Surrogate-model predictions

formula & space group & case & functional & remark & result \\
\hline
h-BN & - & germanium incorporated on the boron sublattice paired with phosphorus incorporated on the nitrogen sublattice & ML-estimated HSE06 hybrid DFT & - & pair binding energy (energy cost of separating the pair) for (Ge_B–P_N)^0 formed from Ge_B^0 + P_N^0 0.96 eV \\
monoclinic HfO2 & - & barium incorporated on the hafnium sublattice paired with interstitial oxygen & estimated HSE06 hybrid DFT & - & pair binding energy (energy cost of separating the pair) for neutral defects 1.6 eV \\
zinc-blende SiGe & - & fluorine incorporated on the germanium sublattice paired with phosphorus incorporated on the silicon sublattice, an ordered alloy & estimated HSE06 hybrid DFT & - & pair binding energy (energy cost of separating the pair) for (F_Ge–P_Si)^+2 formed from F_Ge^+1 + P_Si^+1 0.69 eV \\
alpha-Al2O3 & - & tin incorporated on the aluminum sublattice paired with titanium incorporated on the aluminum sublattice & ML-estimated HSE06 hybrid DFT & shallow levels aren't counted & (0/-1) charge transition level above the VBM 5.76 eV \\
CuAu-type GaInAs2 & - & barium incorporated on the indium sublattice paired with an arsenic monovacancy, an ordered alloy & ML-predicted HSE06 hybrid DFT & - & pair binding energy (energy cost of separating the pair) for Fermi level at the valence band maximum 0.9 eV \\
SiC & F-43m, cubic & diffusion of silicon-site hafnium via silicon vacancies, 3C, 1- charge state & surrogate HSE06 hybrid DFT & - & migration barrier 4.16 eV \\
α-quartz SiO2 & - & tin incorporated on the silicon sublattice paired with a vanadium interstitial & ML-predicted HSE06 hybrid DFT & - & pair binding energy (energy cost of separating the pair) for (Sn_Si–vanadium_i)^0 formed from Sn_Si^0 + vanadium_i^0 1.91 eV \\
AlN (aluminum nitride) & - & potassium incorporated on the aluminum sublattice paired with magnesium incorporated on the aluminum sublattice & estimated HSE06 hybrid DFT & - & pair binding energy (energy cost of separating the pair) for neutral defects 0.85 eV \\
zinc-blende InP & F-43m & Ga on P's site next to Y on In's site & surrogate HSE06 hybrid DFT & - & pair binding energy (energy cost of separating the pair) for (Ga_P–Y_In)^+2 formed from Ga_P^+2 + Y_In^0 0.26 eV \\
ZrSiO4 & I41/amd & Ca on Zr's site next to Cl on O's site & ML-estimated HSE06 hybrid DFT & - & pair binding energy (energy cost of separating the pair) for (Ca_Zr–Cl_O)^-3 formed from Ca_Zr^-2 + Cl_O^-1 -0.08 eV \\
Ge & Fd-3m & C migration by the vacancy mechanism, diamond-cubic, on Ge's site, paired with a vacancy of Ge, charge -1 & ML-r2SCAN meta-GGA & - & migration barrier 2.19 eV \\
monoclinic ZrO2 & - & scandium incorporated on the zirconium sublattice paired with selenium incorporated on the oxygen sublattice & ML-estimated HSE06 hybrid DFT & - & pair binding energy (energy cost of separating the pair) for neutral defects 1.47 eV \\